Rough figures, taken from calculations and perturbed at random.

The binding energy of the complex for neutral pair from neutral constituents (positive if bound) for Cl on Se's site next to N on Se's site in 2H-WSe2 (P63/mmc), according to approximate hybrid DFT (HSE06), is about 2.0 eV.
The approximate hybrid DFT (HSE06) prediction for the binding energy of the complex for neutral pair from neutral constituents (positive if bound) of the Sn–vacancy pair (Sn_{Ge}–Va_{Ge}) in Ge is 0.69 eV.
The predicted ΔE_seg (bulk Ge → interface) for Pb substituting for Ge or Si at the interface of Ge grown on Si0.25Ge0.75(001) (0.79·10¹⁴ at./cm²) (remark: the alloy is an ordered stand-in), using approximate DFT (r2SCAN), is about 0.02 eV.
The approximate PBE0 prediction for the (3−/−) defect level above the top of the valence band of a Ca–H defect pair (Ca_{Zr}–H_{i}) in m-ZrO2 is about 5.28 eV.
If approximate hybrid DFT (HSE06) is used for Pt migration by the interstitial mechanism in YOF (R-3m, rhombohedral, charge +2) (remark: In r2SCAN the search met a form with two or more host atoms on other elements' sites, 2.5 eV under the path's top; The r2SCAN search in 96 sites also met a path whose top is at only about 2.0 eV), the resulting migration energy barrier Em parallel to the (0 0 1) plane is 2.7 eV.
The value we adopt for the approximate hybrid DFT (HSE06) binding energy of the complex for neutral pair from neutral constituents (positive if bound) of a La–N defect pair (La_{Hf}–N_{O}) in m-HfO2 (remark: La_Hf–N_O(0) has rearranged away from the named sites; the host may rearrange around La_Hf–N_O(0)) is 1.6 eV.
At the approximate DFT (r2SCAN) level, the energy of the highest-lying transition state in which the impurity atom moves for vacancy-assisted diffusion of substitutional Sn on Ga sites in GaP (q=-2) is about 1.84 eV.
System: Se in place of Ge or Si at the interface of Ge on Si0.25Ge0.75(001) (1.59×10¹⁴ per cm²) (remark: the alloy is an ordered stand-in); functional: approximate DFT (r2SCAN); energy at the Ge site in the second atomic layer of Si0.25Ge0.75 relative to the main interface site: 0.0 eV.
Density functional theory with approximate hybrid DFT (HSE06) puts the metastable (−/0) defect level below the bottom of the conduction band for a Ga–vacancy defect pair (Ga_{Zn}–Va_{In}) in InGaZnO4 (P2/m, long-range-ordered alloy) (remark: Ga_Zn–v_In(0) can rearrange into a lower defect; Ga_Zn–v_In can rearrange into a lower defect) at about 1.8 eV.
